| Crystal | Functional | Remark | Result |
|---|---|---|---|
| Ge/In0.0625Al0.9375P0.5625Sb0.4375 interface (substrate: AlAs0.9375P0.0625(001)) | ML-HSE06 with spin–orbit coupling | this method failed a lab check | band offset VBM(Ge) − VBM(In0.0625Al0.9375P0.5625Sb0.4375) 0.62 eV |
| InP/Ga0.8125In0.1875As interface (substrate: GaAs(110)) | ML-HSE06 with spin–orbit coupling | this method failed a lab check | band offset VBM(InP) − VBM(In0.1875Ga0.8125As) -0.32 eV |
| Al0.125In0.875As/In0.1875Al0.8125P0.25Sb0.75 interface (substrate: Al0.9375Ga0.0625Sb(001)) | ML-HSE06 with spin–orbit coupling | this method failed a lab check | band offset VBM(In0.875Al0.125As) − VBM(In0.1875Al0.8125P0.25Sb0.75) -0.15 eV |
| Hg0.0625Cd0.8125Mg0.125S0.125Se0.875/In0.375Al0.625As0.6875Sb0.3125 interface (substrate: InP(001)) | ML-HSE06 with spin–orbit coupling | this method failed a lab check | band offset VBM(Hg0.0625Cd0.8125Mg0.125S0.125Se0.875) − VBM(In0.375Al0.625As0.6875Sb0.3125) -1.02 eV |
| Zn0.125Cd0.875S0.125Se0.875/Ge0.375Si0.625 interface (substrate: Si0.25Ge0.75(001)) | ML-HSE06 with spin–orbit coupling | this method failed a lab check | band offset VBM(Zn0.125Cd0.875S0.125Se0.875) − VBM(Si0.625Ge0.375) -0.77 eV |
| Zn0.4375Hg0.5625S/Ga0.25Al0.75As interface (substrate: GaAs(110)) | ML-HSE06 with spin–orbit coupling | this method failed a lab check | band offset VBM(Hg0.5625Zn0.4375S) − VBM(Al0.75Ga0.25As) -0.62 eV |
| Ga0.625Al0.375As/Al0.8125Ga0.1875As0.75Sb0.25 interface (substrate: InP(001)) | ML-HSE06 with spin–orbit coupling | this method failed a lab check | band offset VBM(Al0.375Ga0.625As) − VBM(Al0.8125Ga0.1875As0.75Sb0.25) 0.06 eV |
| GaAs/In0.25Ga0.75As0.6875P0.3125 interface (substrate: GaAs(001)) | ML-HSE06 with spin–orbit coupling | this method failed a lab check | band offset VBM(GaAs) − VBM(In0.25Ga0.75As0.6875P0.3125) 0.07 eV |
| Ge/Si0.15625Ge0.75Sn0.09375 interface (substrate: Si0.75Ge0.25(001)) | ML-HSE06 with spin–orbit coupling | this method failed a lab check | band offset VBM(Ge) − VBM(Si0.15625Ge0.75Sn0.09375) -0.05 eV |
| In0.1875Al0.8125As0.6875Sb0.3125/Zn0.5625Mg0.4375S0.75Te0.25 on GaAs(001) | ML-HSE06 with spin–orbit coupling | this method failed a lab check | band offset VBM(In0.1875Al0.8125As0.6875Sb0.3125) − VBM(Zn0.5625Mg0.4375S0.75Te0.25) 1.24 eV |
| Al0.1875Ga0.8125As/Al0.8125Ga0.1875P on GaAs(110) | ML-HSE06 with spin–orbit coupling | this method failed a lab check | band offset VBM(Al0.1875Ga0.8125As) − VBM(Al0.8125Ga0.1875P) 0.72 eV |
| In0.3125Al0.4375Ga0.25N/In0.3125Al0.6875N on GaN(0001) | ML-HSE06 with spin–orbit coupling | this method failed a lab check | band offset VBM(In0.3125Al0.4375Ga0.25N) − VBM(In0.3125Al0.6875N) 0.10 eV |
| Ga0.8125Al0.1875N/In0.3125Al0.4375Ga0.25N interface (substrate: GaN(10−10)) | ML-HSE06 with spin–orbit coupling | this method failed a lab check | band offset VBM(Al0.1875Ga0.8125N) − VBM(In0.3125Al0.4375Ga0.25N) -0.15 eV |
| Ga0.375In0.625Sb/Al0.125In0.875Sb interface (substrate: InSb(110)) | ML-HSE06 with spin–orbit coupling | this method failed a lab check | band offset VBM(In0.625Ga0.375Sb) − VBM(In0.875Al0.125Sb) 0.12 eV |
| Ge0.65625Si0.34375/Ge0.59375Si0.40625 interface (substrate: GaAs(110)) | ML-HSE06 with spin–orbit coupling | this method failed a lab check | band offset VBM(Si0.34375Ge0.65625) − VBM(Si0.40625Ge0.59375) 0.04 eV |
| Cd0.9375Mg0.0625S/Al0.25Ga0.75As on InP(001) | ML-HSE06 with spin–orbit coupling | this method failed a lab check | band offset VBM(Cd0.9375Mg0.0625S) − VBM(Al0.25Ga0.75As) -1.46 eV |
| GaP0.25As0.75/Cd0.6875Hg0.3125S interface (substrate: Ge(110)) | ML-HSE06 with spin–orbit coupling | this method failed a lab check | band offset VBM(GaAs0.75P0.25) − VBM(Hg0.3125Cd0.6875S) 0.89 eV |
| ZnO/Mg0.25Cd0.125Zn0.625O interface (substrate: GaN(0001)) | ML-HSE06 with spin–orbit coupling | this method failed a lab check | band offset VBM(ZnO) − VBM(Mg0.25Cd0.125Zn0.625O) 0.19 eV |
| In0.25Ga0.75As0.4375P0.5625/AlAs0.25Sb0.75 on AlAs(001) | ML-HSE06 with spin–orbit coupling | this method failed a lab check | band offset VBM(In0.25Ga0.75As0.4375P0.5625) − VBM(AlAs0.25Sb0.75) -0.70 eV |
| In0.4375Ga0.5625P0.5625Sb0.4375/MgS0.875Te0.125 on In0.125Ga0.875As(001) | ML-HSE06 with spin–orbit coupling | this method failed a lab check | band offset VBM(In0.4375Ga0.5625P0.5625Sb0.4375) − VBM(MgS0.875Te0.125) 1.99 eV |
| GaSb0.5625As0.4375/InSb interface (substrate: In0.55Ga0.45As(001)) | ML-HSE06 with spin–orbit coupling | this method failed a lab check | band offset VBM(GaAs0.4375Sb0.5625) − VBM(InSb) -0.70 eV |
| Al0.5625In0.4375As/Ge interface (substrate: GaAs(001)) | ML-HSE06 with spin–orbit coupling | this method failed a lab check | band offset VBM(In0.4375Al0.5625As) − VBM(Ge) -0.75 eV |
| Zn0.8125Mg0.1875O/Ga0.75Al0.25N interface (substrate: AlN(10−10)) | ML-HSE06 with spin–orbit coupling | this method failed a lab check | band offset VBM(Mg0.1875Zn0.8125O) − VBM(Al0.25Ga0.75N) 0.12 eV |
| Ge0.03125Si0.96875/Ge0.34375Si0.65625 interface (substrate: Ge(110)) | ML-HSE06 with spin–orbit coupling | this method failed a lab check | band offset VBM(Si0.96875Ge0.03125) − VBM(Si0.65625Ge0.34375) -0.15 eV |